Surrogate-model predictions for known or invented materials:

| compound | space group | functional | result |
|---|---|---|---|
| La₃Au₄Zn | No. 12 | ML-r2SCAN | root mean square (RMS) electron velocity on the Fermi surface 3.94 ×10⁵ m/s |
| Y₆Cu₂S | No. 14 | ML-r2SCAN+rVV10 | ε2 at 5 eV excluding the intraband (Drude) term 5.53 |
| CdPdCl6 | P-31c | ML-r2SCAN+rVV10 | mh* along c 4.3 m0 |
| ordered CdSn₀.₅Si₀.₅As₂ | No. 82 | ML-r2SCAN | stiffness matrix element C66 38.8 GPa |
| La₅Ru₂As | No. 140 | ML-r2SCAN | Fermi-level density of states 0.80 per eV per atom |
| SrPd₃Sn₂ | No. 12 | ML-r2SCAN | ε2 at 1 eV excluding the intraband (Drude) term 35.4 |
| Sr₂Ga₂Sn | No. 127 | ML-r2SCAN | fraction of daylight transmitted by a 10-nm-thick film 28.1 % |
| La₂YAuO₆ | No. 12 | ML-r2SCAN | net spin moment 0.000 μB per atom |